Estimates for ideal, clean interfaces

With ML-r2SCAN+rVV10, we obtain for Cd (10-11) on top of LiZn (100) a W_sep of 1.88 J/m2.
Calculations on Mo₃Ge (100) on top of NbRh₃ (100) with ML-r2SCAN+rVV10 yield a W_sep of 4.38 J/m2.
With ML-r2SCAN+rVV10, we obtain for the interface between Pb (001) and YSi (111) (remark: this method has passed no lab check, and failed one on pairs that react) a W_sep of 1.15 J/m2.
With ML-r2SCAN+rVV10, we obtain for CoAl (110) on top of SrTl (110) a W_sep of 2.13 J/m2.
With ML-r2SCAN+rVV10, we obtain for Fm-3m Ir(111) on P42/mnm IrO2(100) a W_sep of 2.63 J/m2.
With ML-r2SCAN+rVV10, we obtain for SmRh (110) on top of V₂AlC (0001) a W_sep of 3.69 J/m2.
Calculations on ZnSe (110) on top of ZrGeTe₄ (010) with ML-r2SCAN+rVV10 yield a W_sep of 0.29 J/m2.
Calculations on the interface between Ti (0001) and ε-TaN-type TaN (10−11) with ML-r2SCAN+rVV10 (remark: this method has passed no lab check, and failed one on pairs that react) yield a W_sep of 4.74 J/m2.
Calculations on Im-3m W(100) on P4/nmm ZrS(001) with ML-r2SCAN+rVV10 yield a W_sep of 2.66 J/m2.
With ML-r2SCAN+rVV10, we obtain for Pm-3m BaMoO3(110) on Fm-3m VH2(110) a W_sep of 2.39 J/m2.
Calculations on Fm-3m Pt(111) on I-42d CuInTe2(110) with ML-r2SCAN+rVV10 (remark: this method failed a lab check: work of separation) yield a W_sep of 1.98 J/m2.
With ML-r2SCAN+rVV10, we obtain for fcc Co (111) on top of Bi₂Te₃ (0001) (remark: this method failed a lab check: work of separation) a W_sep of 1.29 J/m2.
Calculations on F-43m AlP(110) on Pnma SrTa2O6(100) with ML-r2SCAN+rVV10 yield a W_sep of 1.53 J/m2.
Calculations on the interface between AgMg (110) and V₂O₅ (001) with ML-r2SCAN+rVV10 (remark: this method failed a lab check: a work of adhesion's change between two substrates) yield a W_sep of 2.02 J/m2.
With ML-r2SCAN+rVV10, we obtain for P-3m1 Ta2C(10-10) on Cmmm Ta5B6(010) a W_sep of 6.62 J/m2.
Calculations on TiRu (111) on top of CrCl₃ (0001) with ML-r2SCAN+rVV10 (remark: this method failed a lab check: work of separation) yield a W_sep of 0.76 J/m2.
With ML-r2SCAN+rVV10, we obtain for P-3m1 Ni2In3(10-10) on R3m ZrCl2(0001) (remark: this method failed a lab check: work of separation) a W_sep of 0.28 J/m2.
With ML-r2SCAN+rVV10, we obtain for Zn(0001) on Li3PO4(010) (lithiophosphate structure) (remark: this method failed a lab check: a work of adhesion's change between two substrates) a W_sep of 0.46 J/m2.
Calculations on Pm-3m ScRh3(100) on Fm-3m NdSe(100) with ML-r2SCAN+rVV10 yield a W_sep of 2.94 J/m2.
With ML-r2SCAN+rVV10, we obtain for Y₃Ge₅ (001) on top of V₈N (100) a W_sep of 3.65 J/m2.
With ML-r2SCAN+rVV10, we obtain for Zr₃Ge (100) on top of ThIr₅ (10-10) a W_sep of 4.99 J/m2.
Calculations on I-42d CuInS2(110) on Cmc21 Bi2SiO5(110) with ML-r2SCAN+rVV10 yield a W_sep of 0.99 J/m2.
Calculations on the interface between Os (0001) and ScPO₄ (100) with ML-r2SCAN+rVV10 (remark: this method failed a lab check: a work of adhesion's change between two substrates) yield a W_sep of 0.72 J/m2.
With ML-r2SCAN+rVV10, we obtain for LaPt₂ (110) on top of Cu₂SnS₃ (010) (remark: this method failed a lab check: work of separation) a W_sep of 2.37 J/m2.